face-centered cubic Pt, Zr at infinite dilution / ML-DFT-r2SCAN / heat of solution from its element -4.37 eV
Na2ReO3 (space group P2_1/m), neutral Na vacancy (V(Na)), under sodium-rich conditions / ML-DFT-r2SCAN / formation energy 2.03 eV
IrPt on amorphous HfSiO4 / ML-DFT-r2SCAN (remark: a learned potential made the glass) / unrelaxed work of separation 0.74 J/m²
L21 Ni2ZnGe / ML-DFT-r2SCAN / resistivity at 300 K 15.7 μΩ cm
Sr2Ca4In6Ni11Sn3 (space group Cm) / ML-DFT-r2SCAN / formation energy -0.34 eV per atom
β-Al1.5In0.5O3/β-AlIn0.5Ga0.5O3 on β-AlGaO3(001) / an ML model of a dielectric-dependent hybrid with spin–orbit coupling (remark: this method failed a lab check) / electron barrier from the first layer into the second -0.74 eV
Cs6HgSe4 (space group P6_3mc), (10-10) surface, from the bulk band edges / ML-DFT-HSE06 / ionization potential 3.05 eV
SrMg2Au4Si (space group R-3m) / ML-DFT-r2SCAN / plasma frequency 4.85 eV
silicon aluminum calcium boron oxide glass (Al/(Si+Al+Ca+B) = 0.32, Ca/(Si+Al+Ca+B) = 0.17, B/(Si+Al+Ca+B) = 0.08) / ML-r2SCAN+rVV10 (remark: a learned potential made the glass) / formation energy -3.10 eV/atom
bcc Na (100)/1T'-MoTe2 (001) interface / ML-r2SCAN+rVV10 (remark: this method failed a lab check) / work of separation 0.83 J/m²
Zr2CN (space group P4/nmm) / ML-DFT-r2SCAN / shear modulus 174 GPa
tetragonal YSi2 (001)/rhombohedral RbTbSe2 (10-14) interface / ML-r2SCAN+rVV10 (remark: this method failed a lab check) / work of separation 0.60 J/m²
VN on diamond(001) / ML-r2SCAN with HSE06 band edges (remark: this method failed a lab check) / electron barrier 4.36 eV
InP (space group F-43m), (100) surface, from the bulk band edges / ML-DFT-r2SCAN / ionization potential 4.95 eV
RbNiPaTe3 (space group P-4), (001) surface / ML-r2SCAN+rVV10 / surface energy 0.34 J/m²
Ge-Sb-Bi-W glass (28 at.% Sb, 19 at.% Bi and 14 at.% W, balance Ge) / ML-r2SCAN+rVV10 (remark: a learned potential made the glass) / density 7.51 g/cm³
ZrO2 (space group P21/c), (110) surface / ML-DFT-r2SCAN / surface energy 1.42 J/m²
In0.625Al0.0625Ga0.3125As–InAs heterointerface, coherently strained to (001)-oriented InP / ML-HSE06 with spin–orbit coupling (remark: this method failed a lab check) / electron barrier from the first layer into the second -0.16 eV
lanthanum zirconium yttrium titanium oxide glass (Zr/(La+Zr+Y+Ti) = 0.29, Y/(La+Zr+Y+Ti) = 0.26, Ti/(La+Zr+Y+Ti) = 0.08) / ML-r2SCAN+rVV10 (remark: a learned potential made the glass) / Young's modulus 104 GPa
ordered Mg0.25Cd0.75Se (space group I-42m), (102) surface / ML-DFT-r2SCAN / ionization potential 6.15 eV
Sr2B2N3I (space group P2_1) / ML-DFT-r2SCAN / electronic permittivity 3.63
Bi3OS2I3 (space group P31m) / ML-r2SCAN+rVV10 / formation energy -0.64 eV per atom
B4As (space group R-3m), B vacancy (V(B)) / ML-DFT-HSE06 (remark: further charges may be stable) / transition level above valence band (+1/0) 1.13 eV